Estimates for ideal, clean interfaces

We ran surrogate r2SCAN+rVV10 on a film of Sm(0001) on Sr2Ge(001) (remark: this method failed a lab check: work of separation) and found that its work of separation is 1.28 J/m². When a film of AgCl(100) on XeIF7(001) is calculated with surrogate r2SCAN+rVV10, the work of separation is 0.15 J/m².